Learned estimates of DFT results for known or invented materials

ML-r²SCAN with HSE06 band edges run on Sr2Si (space group Pnma), P on Si's site, in the growth that favours it most (remark: further charges may be stable) finished: formation energy with Fermi level in mid gap = -0.08 eV
ML-r²SCAN+rVV10 run on P6/mmm SrPd5(0001)/Fm-3m HoH2(111) stack (remark: this method failed a lab check) finished: work of separation = 3.14 J/m²
ML-r²SCAN with HSE06's shift run on amorphous Se-Sb-Te-S (25 at.% Sb, 21 at.% Te and 2 at.% S, balance Se) (remark: a learned potential made the glass; this method failed a lab check) finished: predicted Tauc gap = 0.93 eV
ML-HSE06 run on YLaTe3 (space group R3m) finished: electronic permittivity = 7.68
ML-r2SCAN run on amorphous silicon boron magnesium oxide (Si0.54B0.33Mg0.13O1.705) (remark: a learned potential made the glass) finished: static dielectric constant = 4.36
ML-HSE06 run on ScAs3Se6 (space group P21/m), Sc vacancy (remark: further charges may be stable) finished: transition level above valence band (+1/0) = 0.18 eV
ML-HSE06 run on In2Si2O7 (space group C2/m), (31-1) surface, from the bulk band edges finished: ionization energy = 8.85 eV
ML-r²SCAN+rVV10 run on ordered Ba0.5Ca0.5Cu2Pt (space group P-3) finished: bulk modulus = 72 GPa